Mo3Ir4Si4 (space group Immm, orthorhombic) by ML-DFT (r2SCAN) → plasma frequency 2.80 eV
Al2NAs (space group I-42d), As and N on each other's sites, charge: 0 by ML-r2SCAN+rVV10 → swap energy ΔE_swap for two nearby atoms 3.57 eV
(0 0 1) Ba5Ge4S13 surface (space group I4/mmm, tetragonal), from the bulk band edges by ML-hybrid DFT (HSE06) → ionisation energy 5.53 eV
LaSc0.5Y0.5O3/PbSn0.5Ti0.5O3 heterojunction (substrate: YInO3(001)) by an ML model of a dielectric-dependent hybrid + spin-orbit coupling (remark: this method failed a lab check) → E_c(second layer) - E_c(first layer) -2.57 eV
TaV8P7O40 (space group I4/mmm, tetragonal) by ML-r2SCAN and HSE06 → high-frequency dielectric constant 4.08
SrCaSc2O5 (space group P4/mmm) by ML-DFT (r2SCAN) → hole effective mass m_p* 1.46 mₑ
La4YZr2Sc8Ni15 (space group P4/mmm, tetragonal) by ML-DFT (r2SCAN) → modulus of rigidity 35.3 GPa
ScZnGa (space group P63/mmc, hexagonal) by ML-DFT (r2SCAN) → predicted band gap 0.00 eV
bilayer FePS3 by ML-r2SCAN+rVV10 (remark: this method failed a lab check) → W_sep 0.269 J/m^2
Mg4BeTe5 (space group I-4) by ML-HSEsol → static dielectric constant 7.5
SiO2-MgO-TiO2 glass (24 mol% MgO and 8 mol% TiO2, balance SiO2) by ML-DFT (r2SCAN) (remark: a learned potential made the glass) → energy of formation -2.93 eV/atom
Rb3VO3Se (space group R3c), Al on Se's site, in the growth that favours it most by ML-r2SCAN with HSE06 band edges (remark: further charges may be stable) → defect formation enthalpy with the Fermi energy at midgap 3.65 eV
PdGa on GaN(000-1) by ML-r2SCAN with HSE06 band edges (remark: this method failed a lab check) → E_c − E_F at the interface 1.54 eV
InAl4Se7 (space group P1), N on Se's site, in the growth that favours it most by ML-r2SCAN+rVV10 with HSE06 band edges (remark: further charges may be stable) → defect formation enthalpy with the Fermi energy at midgap 1.56 eV
amorphous Si0.6Nb0.4O1.6N0.4/gallium phosphide interface by ML-r2SCAN with hybrid band edges (remark: a learned potential made the glass; this method failed a lab check) → E_c(insulator) - E_c(semiconductor) 0.76 eV
amorphous alumina with a crystalline Mg3Mo metal gate by ML-DFT (r2SCAN) (remark: a learned potential made the glass; this method failed a lab check) → effective work function (EWF) 3.45 eV
Li2HgSiO4 (space group I-42m) by ML-DFT (r2SCAN) (remark: without LO-TO splitting) → ω_max(Γ) 852 cm-1
BaGeTeO6 (space group P312, trigonal), aluminum dopant on a germanium site by ML-hybrid DFT (HSE06) (remark: further charges may be stable) → (-1/0) level relative to the valence band maximum 1.19 eV
(0 0 1) La3PtGe2 surface (space group Pnma, orthorhombic) by ML-DFT (r2SCAN) → work function Φ 2.97 eV
MgIrAuAl (space group I-4m2, tetragonal) by ML-DFT (r2SCAN) → heat of formation -0.63 eV/atom
indium(101) on ruthenium diboride (110) by ML-r2SCAN+rVV10 (remark: this method failed a lab check) → ideal work of separation 1.94 J/m^2
dimolybdenum nitride on In2AsP(110) by ML-DFT (r2SCAN) → specific interfacial energy 1.10 J/m^2
(2 0 1) PbZn16Ti7O32 surface (space group C2/m, monoclinic), from the bulk band edges by ML-DFT (r2SCAN) → ionisation energy 6.52 eV
LaGa3O6 (space group P63/mmc, hexagonal) by ML-DFT (r2SCAN) → predicted band gap 2.94 eV
monolayer PtSe2 on TiTe2 by ML-r2SCAN+rVV10 → energy per unit area to separate the interface into unrelaxed slabs 0.28 J/m^2
Zn0.79Zr0.21O0.88N0.22 glass by ML-r2SCAN+rVV10 (remark: a learned potential made the glass) → formation energy E_f -1.81 eV/atom
(0 0 1) Ta5Ga2Sb surface (space group Fmmm, orthorhombic) by ML-DFT (r2SCAN) → surface energy 1.96 J/m^2
H2CN2 (space group I4/mmm, tetragonal), missing nitrogen atom, in the growth that favours it most by ML-r2SCAN with HSE06 band edges (remark: further charges may be stable) → defect formation enthalpy with the Fermi energy at midgap 2.52 eV
RbK5Br6 (space group C2/m, monoclinic) by ML-DFT (r2SCAN) → hole effective mass m_p* 3.5 mₑ
(3 1 2) Co2Ge surface (space group I4/mcm, tetragonal) by ML-DFT (PBEsol) → surface energy 1.83 J/m^2
K6O(SO4)2 (space group Fm-3m, cubic) by ML-DFT (r2SCAN) (remark: without LO-TO splitting) → ω_max(Γ) 1123 cm-1
GdSeAt (space group Pmmn, orthorhombic) by ML-r2SCANh → predicted band gap 2.94 eV